# Estimates from a network trained on simulations for possibly hypothetical materials (not first-principles results)

| crystal | theory | remark | Schottky barrier to the conduction band [eV] |
|---|---|---|---|
| P63/mmc Hf(0001) on R-3m RbLaS2(10-14), fit 2 | ML-r²SCAN+rVV10 with HSE06 band edges | this method failed a lab check | 0.34 |